Machine-learning estimates, not calculations

compound & symmetry & system & method & remark & result \\
\hline
monoclinic HfO2 & P21/c & P on Hf's site next to a vacancy of O & estimated HSE & shallow levels aren't counted & transition level above valence band (-3/-4) 5.35 eV \\
cubic InP & #216 & Se-Cu pair ($\mathrm{Se_{P}}$–$\mathrm{Cu_{i}}$) & ML-estimated HSE & - & binding energy (positive if they attract) (Fermi level at the conduction band's bottom) -0.37 eV \\
zinc-blende GaAs & - & C hopping between interstitial positions, doubly positive & surrogate r²SCAN & - & migration barrier 1 eV \\
wurtzite GaN & #186 & Ca-Mn pair ($\mathrm{Ca_{Ga}}$–$\mathrm{Mn_{i}}$) & ML-HSE & - & binding energy (positive if they attract) (Ca_Ga(-1) + Mn_i(+3) → Ca_Ga–Mn_i(+2)) 2.1 eV \\
CuAu-I ordered InGaAs$_{2}$ & #115 & B-Zn pair ($\mathrm{B_{Ga}}$–$\mathrm{Zn_{Ga}}$), ordered arrangement of the alloy atoms & surrogate HSE & - & binding energy (positive if they attract) (B_Ga(0) + Zn_Ga(-1) → B_Ga–Zn_Ga(-1)) 0 eV \\
cuprite (Cu$_{2}$O) & - & Ta-Zr pair ($\mathrm{Ta_{Cu}}$–$\mathrm{Zr_{Cu}}$) & ML-estimated HSE & - & binding energy (positive if they attract) (Ta_Cu(0) + Zr_Cu(+1) → Ta_Cu–Zr_Cu(+1)) 0.72 eV \\
m-ZrO$_{2}$ & - & Ba-K pair ($\mathrm{Ba_{Zr}}$–$\mathrm{K_{i}}$) & estimated HSE & shallow levels aren't counted & transition level above valence band (+1/-1) 1.45 eV \\
monoclinic HfZrO$_{4}$ & #7 & Al-P pair ($\mathrm{Al_{Hf}}$–$\mathrm{P_{Hf}}$), ordered arrangement of the alloy atoms & estimated HSE & - & binding energy (positive if they attract) (Al_Hf(+1) + P_Hf(+1) → Al_Hf–P_Hf(+2)) 0.68 eV \\
diamond cubic Si & - & Au-Cl pair ($\mathrm{Au_{Si}}$–$\mathrm{Cl_{i}}$) & ML-predicted HSE & - & binding energy (positive if they attract) (Fermi level at the conduction band's bottom) 1.43 eV \\
alpha-Al$_{2}$O$_{3}$ & - & Fe-Mg pair ($\mathrm{Fe_{Al}}$–$\mathrm{Mg_{Al}}$) & ML-predicted HSE & - & binding energy (positive if they attract) (Fe_Al(+1) + Mg_Al(0) → Fe_Al–Mg_Al(+1)) 0.85 eV \\
4H-SiC & P63mc & Ni on C's site next to Zn on C's site & ML-estimated HSE & - & binding energy (positive if they attract) (Ni_C(0) + Zn_C(-1) → Ni_C–Zn_C(-1)) 1.35 eV \\
β-Ga$_{2}$O$_{3}$ & - & N-Se pair ($\mathrm{N_{O}}$–$\mathrm{Se_{O}}$) & estimated HSE & shallow levels aren't counted & transition level above valence band (+5/+4) 0.53 eV \\
cubic diamond (C) & - & In-O pair ($\mathrm{In_{C}}$–$\mathrm{O_{C}}$) & surrogate HSE & - & binding energy (positive if they attract) (between neutral defects) 5.68 eV \\
tetragonal SnO & - & Lu-S pair ($\mathrm{Lu_{Sn}}$–$\mathrm{S_{O}}$) & ML-HSE & - & binding energy (positive if they attract) (Fermi level at the conduction band's bottom) -0.06 eV \\
h-BN & #194 & Mg-Nb pair ($\mathrm{Mg_{B}}$–$\mathrm{Nb_{B}}$) & ML-HSE & shallow levels aren't counted & transition level above valence band (+1/0) 2.73 eV \\
bixbyite Y$_{2}$O$_{3}$ & - & vacancy-mediated Mn diffusion on the Y sublattice, triply negative & surrogate r²SCAN & - & migration barrier 2.28 eV \\
bixbyite In2O3 & Ia-3 & S on O's site next to a vacancy of O & surrogate HSE & - & binding energy (positive if they attract) (Fermi level at mid-gap) 0.06 eV \\
β-Si$_{3}$N$_{4}$ & - & Ge-P pair ($\mathrm{Ge_{Si}}$–$\mathrm{P_{Si}}$) & ML-HSE & - & binding energy (positive if they attract) (between neutral defects) 0.17 eV \\
alpha-quartz SiO2 & P3221 & interstitial Cu next to interstitial Na & surrogate HSE & shallow levels aren't counted & transition level above valence band (0/-2) 7.69 eV \\
zinc-blende SiGe & - & Zn-C pair ($\mathrm{Zn_{Si}}$–$\mathrm{C_{i}}$), ordered arrangement of the alloy atoms & estimated HSE & shallow levels aren't counted & transition level below conduction band (0/-1) 0.76 eV \\
ZrSiO4 & I41/amd & Ti migration by the interstitial mechanism, zircon-type, charge 0 & ML-HSE & - & migration barrier 0.52 eV \\
zinc-blende GaSb & #216 & Mo-vacancy pair ($\mathrm{Mo_{Ga}}$–$\mathrm{v_{Sb}}$) & ML-estimated HSE & shallow levels aren't counted & transition level above valence band (0/-1) 0.45 eV \\
monoclinic InGaZnO$_{4}$ & #10 & Be-Ca pair ($\mathrm{Be_{Zn}}$–$\mathrm{Ca_{Zn}}$), ordered arrangement of the alloy atoms & ML-predicted HSE & - & binding energy (positive if they attract) (between neutral defects) 0.19 eV \\
TiO2 & P42/mnm & Fe migration by the vacancy mechanism, rutile, on Ti's site, paired with a vacancy of Ti, charge -4 & ML-HSE & - & migration barrier 1.75 eV \\
zircon-type HfSiO$_{4}$ & - & Ge hopping between interstitial positions, doubly positive & ML-r²SCAN & - & migration barrier 0.74 eV \\
bulk 2H-MoS$_{2}$ & - & Ga hopping between interstitial positions, singly negative & ML-predicted r²SCAN & - & migration barrier 1.21 eV \\
wurtzite AlN & - & Fe-Si pair ($\mathrm{Fe_{Al}}$–$\mathrm{Si_{Al}}$) & ML-HSE & - & binding energy (positive if they attract) (Fe_Al(0) + Si_Al(+1) → Fe_Al–Si_Al(+1)) 0.04 eV \\
B4 ZnO & - & Si-Cl pair ($\mathrm{Si_{O}}$–$\mathrm{Cl_{i}}$) & ML-HSE & - & binding energy (positive if they attract) (between neutral defects) 0.85 eV \\
α-quartz GeO$_{2}$ & - & Mg-Te pair ($\mathrm{Mg_{Ge}}$–$\mathrm{Te_{O}}$) & estimated HSE & shallow levels aren't counted & transition level below conduction band (0/-1) 1.48 eV \\
orthorhombic YF$_{3}$ & - & Ge hopping between interstitial positions, net charge 0 & surrogate HSE & - & migration barrier 0.61 eV \\
fluorite CaF$_{2}$ & - & Ni-vacancy pair ($\mathrm{Ni_{Ca}}$–$\mathrm{v_{F}}$) & surrogate HSE & - & binding energy (positive if they attract) (Ni_Ca(-2) + v_F(0) → Ni_Ca–v_F(-2)) 0.95 eV \\
zinc-blende GaP & F-43m & Hf on Ga's site next to Mo on Ga's site & ML-HSE & - & binding energy (positive if they attract) (Fermi level at the valence band's top) -0.55 eV \\